YTi2Sn (Cmcm) | ML-r²SCAN | plasma frequency 1.81 eV
non-crystalline Ga9Ge6Te85 | ML-r²SCAN (remark: a learned potential made the glass) | static dielectric constant 31.8
In0.1875Al0.75Ga0.0625As0.9375P0.0625/In0.5625Al0.0625Ga0.375As0.625P0.375 grown on GaAs(001) | ML-HSE06 + spin-orbit coupling (remark: this method failed a lab check) | valence band offset ΔEv (positive if lower in In0.5625Al0.0625Ga0.375As0.625P0.375) -0.32 eV
Ce(001) bonded to scheelite-type CaWO4(001) | ML-r²SCAN+rVV10 (remark: this method failed a lab check) | ideal work of separation 1.56 J m⁻²
triclinic InPtAu6Ba2 (P-1, triclinic) | ML-r²SCAN | plasma frequency 3.45 eV
orthorhombic ZnNH2F (Pmm2, orthorhombic) | ML-HSE06 | clamped-ion dielectric permittivity ε(∞) 2.39
orthorhombic NiGd2O4 (Imma, orthorhombic) | ML-r²SCAN+U | valence-band hole effective mass 1.34 m_e
Ta4Ge (Pnnm) | ML-r²SCAN, quasi-harmonic to first order | direction-averaged linear expansion coefficient αL(300 K) computed with the r2SCAN functional 6.6 10⁻⁶/K
film of LaSeF(10-10) on cubic CdS(110) | ML-r²SCAN+rVV10 with HSE06 band edges | valence band offset ΔEv (positive if lower in CdS) 0.41 eV
AgZn contact on β-Ga2O3(001) | ML-r²SCAN with HSE06 band edges (remark: this method failed a lab check) | Schottky barrier Φn 0.87 eV
I41md NbP(103) on R-3m KErTe2(0001) | ML-r²SCAN+rVV10 (remark: this method failed a lab check) | ideal work of separation 0.41 J m⁻²
amorphous La60Hf33Y7 oxide | ML-r²SCAN+rVV10 (remark: a learned potential made the glass) | mass density ρm 7.14 g/cm³
SrGe(AsO4)2 (C2/m) | ML-HSE06 | clamped-ion dielectric permittivity ε(∞) 3.00
CrB contact on InAlAs2(110) | ML-r²SCAN | specific interfacial energy 2.13 J m⁻²
amorphous As22Ge41Se37 | ML-r²SCAN+D3 (remark: a learned potential made the glass) | energy of formation -0.04 eV/atom
hexagonal AuBaP (21-30) (P63/mmc, hexagonal) | ML-r²SCAN+rVV10 | work function φ 2.87 eV